ML-DFT (r2SCAN) predicts that a NbGa3 contact to InP(110) has an interfacial energy σ of 1.08 J m-2.
ML-DFT (r2SCAN) predicts that Lu on diamond(001) has an interfacial energy σ of 1.78 J m-2.
ML-DFT (r2SCAN) gives a ScPt3 contact to AlN(0001) an interfacial energy σ of 1.82 J m-2.
ML-DFT (r2SCAN) predicts that NiGe on α-Ga2O3(0001) has an interfacial energy σ of 1.53 J m-2.
ML-DFT (r2SCAN) gives a Ti3Pd5 contact to CdSe(000-1) an interfacial energy σ of 0.19 J m-2.
ML-DFT (r2SCAN) gives a TaPd2 contact to CdTe(001) an interfacial energy σ of 0.80 J m-2.
ML-DFT (r2SCAN) predicts that a VPd3 contact to GaSb(110) has an interfacial energy σ of -0.13 J m-2.
ML-DFT (r2SCAN) predicts that Ti2In5 on Si(111) has an interfacial energy σ of 0.84 J m-2.
ML-DFT (r2SCAN) predicts that a NiSb2 contact to 3C-SiC(110) has an interfacial energy σ of 2.19 J m-2.
ML-DFT (r2SCAN) predicts that a ScNi2Ga contact to Si(110), with Te segregation has an interfacial energy σ of 0.20 J m-2.
ML-DFT (r2SCAN) predicts that HfSn on AlP(001) has an interfacial energy σ of 0.54 J m-2.
ML-DFT (r2SCAN) gives a Ta5Si3 contact to GaP(110) an interfacial energy σ of 1.34 J m-2.
ML-DFT (r2SCAN) predicts that MoP on SiGe(001) has an interfacial energy σ of 1.42 J m-2.
ML-DFT (r2SCAN) predicts that a Sc3In contact to BeTe(001) has an interfacial energy σ of -0.56 J m-2.
ML-DFT (r2SCAN) predicts that a TaIr contact to H-terminated diamond(110) has an interfacial energy σ of 1.75 J m-2.
ML-DFT (r2SCAN) gives a Nb4N5 contact to BeTe(110) an interfacial energy σ of 1.38 J m-2.
ML-DFT (r2SCAN) gives a NbZn3 contact to H-terminated diamond(110) an interfacial energy σ of 0.59 J m-2.
ML-DFT (r2SCAN) gives a CaSi contact to F-terminated diamond(111) an interfacial energy σ of -5.59 J m-2.
ML-DFT (r2SCAN) predicts that a RuAl contact to Si(110) has an interfacial energy σ of 0.07 J m-2.
ML-DFT (r2SCAN) gives a ScAu contact to O-terminated diamond(100) an interfacial energy σ of -6.18 J m-2.
ML-DFT (r2SCAN) predicts that a TiCr2 contact to β-Ga2O3(100) has an interfacial energy σ of -2.14 J m-2.
ML-DFT (r2SCAN) predicts that a Mo2C contact to ZnO(10-10) has an interfacial energy σ of 1.68 J m-2.
ML-DFT (r2SCAN) predicts that ScPt on AlGaSb2(110) has an interfacial energy σ of 0.36 J m-2.
ML-DFT (r2SCAN) predicts that TiSb2 on H-terminated diamond(110) has an interfacial energy σ of -0.06 J m-2.